# Output of a DFT surrogate for materials that may not exist

ML-DFT-r2SCAN predicts that YAgMgF6 (P213) has a formation energy per atom of -3.45 eV/atom.
ML-DFT-HSE06 predicts that Ba3SrMn3MoF22 (P32) has an estimated energy gap of 2.33 eV.